ML-r2SCAN meta-GGA predicts that Zr in dilute solid solution in hexagonal La (lanthanum metal) (P6<sub>3</sub>/mmc, #194) has a solution enthalpy referenced to the pure solute element of 0.65 eV.

ML-r2SCAN with HSE06 band edges gives Cr on Ga's site in Ga4SnO7 (Pmn21) (remark: further charges may be stable) an E(0/-) - E<sub>VBM</sub> of 3.77 eV.

ML-r2SCAN meta-GGA gives a-HfO<sub>2</sub> with a crystalline Mo<sub>3</sub>NbC<sub>4</sub> metal gate (remark: a learned potential made the glass; this method failed a lab check) an effective metal work function of 4.31 eV.

ML-r2SCAN meta-GGA predicts that the (100) surface of KCoPtCu2 (I-4m2) has a WF of 3.09 eV.

ML-HSE06 hybrid DFT gives monoclinic PbSn<sub>3</sub>S<sub>4</sub> (Pm, #6) a high-frequency relative permittivity of 11.8.

ML-r2SCAN+rVV10 predicts that AlGeSe4 (I-42m) has a ΔH<sub>f</sub> of -0.45 eV/atom.

ML-r2SCAN+rVV10 predicts that orthorhombic Ti<sub>3</sub>N<sub>4</sub> (trititanium tetranitride) (Pnma, #62) has a shear modulus of 127 GPa.

ML-r2SCAN meta-GGA gives the HfGe<sub>2</sub>/H-terminated diamond(001) contact an interfacial energy per unit area (γ<sub>int</sub>) of 1.38 J/m2.

ML-r2SCAN+rVV10 gives the Rh(111)/1L SnS contact a rigid work of separation of 2.05 J/m2.

ML-r2SCAN meta-GGA gives monoclinic La<sub>2</sub>AlAuS<sub>6</sub> (P2<sub>1</sub>/c, #14) an average electron effective mass of 1.09 m_e.

ML-r2SCAN meta-GGA predicts that the tetragonal Au<sub>6</sub>ZnAl(113) surface (P4/mmm, #123) has a surface energy σ of 0.88 J/m2.

ML-r2SCAN+U gives tetragonal RbAu<sub>2</sub>PO<sub>4</sub> (I-42d, #122) (calculated at 300 K) an isotopically pure lattice thermal conductivity of 0.78 W/m·K.

ML-HSE06 with spin-orbit coupling where it matters, over all directions predicts that Na3BiO4 (P2/c) has an average electron effective mass of 0.45 m_e.

ML-r2SCAN+rVV10 predicts that the Tl(0001)/1L InSe contact has a rigid work of separation of 0.40 J/m2.

ML-r2SCAN meta-GGA predicts that a-HfSiO<sub>4</sub> with a largely disordered Al<sub>3</sub>Cu metal gate, interfacial oxygen 2 nm⁻² (remark: a learned potential made the glass; this method failed a lab check) has an effective metal work function of 3.90 eV.

ML-HSE06 with spin–orbit coupling predicts that the interface of Zn<sub>0.25</sub>Mg<sub>0.75</sub>S<sub>0.5625</sub>Se<sub>0.4375</sub> with AlP, pseudomorphic on GaAs(110) (remark: this method failed a lab check) has a conduction-band edge of AlP above that of Zn<sub>0.25</sub>Mg<sub>0.75</sub>S<sub>0.5625</sub>Se<sub>0.4375</sub> of -0.34 eV.